Estimated by a model fitted to DFT

With ML-DFT-r2SCAN, we obtain for Te migration by the vacancy mechanism in Al2O3 in C2/m (θ-phase, on O's site, paired with a vacancy of O, charge 0) a migration barrier of 4.35 eV.
Calculations on N$_{i}$ migration in 3C-SiC in F$\bar{4}$3m (-1 charge state) with estimated DFT-r2SCAN yield a migration barrier of 2.31 eV.